ML-HSE06 gives amorphous Ga2O3–Sc2O3 (61 mol% Ga2O3, 39 mol% Sc2O3) (remark: a learned potential made the glass) an estimated energy gap including band tails of 4.5 eV.
ML-r2SCAN+D3 predicts that amorphous Ge41Si16As43 (at.%) (remark: a learned potential made the glass) has an estimated electronic band gap ignoring tail states of 1.4 eV.
ML-r2SCAN predicts that amorphous Si0.47Sc0.32Mg0.19Ti0.02O1.33N0.22 (remark: a learned potential made the glass) has an estimated energy gap including band tails of 3.3 eV.
ML-r2SCAN+D3 predicts that amorphous Ga10Ge6Sb84 (at.%) (remark: a learned potential made the glass) has an estimated electronic band gap ignoring tail states of 1.1 eV.
ML-r2SCAN gives amorphous Si0.64La0.36O1.35N0.32 (remark: a learned potential made the glass) an estimated energy gap including band tails of 3.6 eV.
ML-HSE06 gives amorphous Al0.58Si0.42O1.58N0.08 (remark: a learned potential made the glass) an estimated energy gap including band tails of 5.0 eV.
ML-r2SCAN gives amorphous Al0.44Si0.43La0.13O0.86N0.57 (remark: a learned potential made the glass) an estimated energy gap including band tails of 3.1 eV.
ML-r2SCAN gives amorphous Ta0.41La0.33Si0.26O1.02N0.68 (remark: a learned potential made the glass) an estimated energy gap including band tails of 2.8 eV.
ML-HSE06 gives amorphous As43Si4S44Se9 (remark: a learned potential made the glass) an estimated electronic band gap ignoring tail states of 2.5 eV.
ML-HSE06 gives melt-quenched amorphous 38Y2O3-54SiO2-5.1Al2O3-2.9Sc2O3 (mol%) (remark: a learned potential made the glass) an estimated energy gap including band tails of 5.6 eV.
ML-r2SCAN gives amorphous (SiO2)0.476(Sc2O3)0.184(Al2O3)0.177(TiO2)0.163 (remark: a learned potential made the glass) an estimated energy gap including band tails of 3.3 eV.
ML-HSE06 gives amorphous Ge11Sb4Te85 (at.%) (remark: a learned potential made the glass) an estimated electronic band gap ignoring tail states of 1.2 eV.